Machine-learning estimates, not calculations

Crystal, Method, Remark, Work of separation [J/m2]
V3B4 (001) on ZrSi2 (001), ML-estimated r²SCAN+rVV10, -, 4.31
ZrB12 (100) on SnO (001), ML-estimated r²SCAN+rVV10, this method failed a lab check: work of separation, 1.27
PaN (111) on Pt3Si (110), ML-estimated r²SCAN+rVV10, -, 5.03
Ni3P (100) on Hf2Ge (101), ML-estimated r²SCAN+rVV10, -, 3.79
Co2Al9 (001) on Pt (100), ML-estimated r²SCAN+rVV10, -, 6.47
Ir3Ge7 (110) on Al (110), ML-estimated r²SCAN+rVV10, -, 2.3
Mg (0001)/RuB2 (110) stack, ML-estimated r²SCAN+rVV10, "this method has passed no lab check, and failed one on pairs that react", 2.57
P-3m1 CaMg2Sb2(0001) on F-43m CdTe(111)B, ML-estimated r²SCAN+rVV10, -, 0.86
InS (010) on cubic CdSe (110), ML-estimated r²SCAN+rVV10, -, 0.65
R-3m PtCoO2(0001) on Fm-3m Ag(110), ML-estimated r²SCAN+rVV10, -, 3.31
CsS (010) on Al4CO4 (110), ML-estimated r²SCAN+rVV10, -, 0.83
GdSb (100) on BaAl2Te4 (100), ML-estimated r²SCAN+rVV10, this method failed a lab check: work of separation, 0.44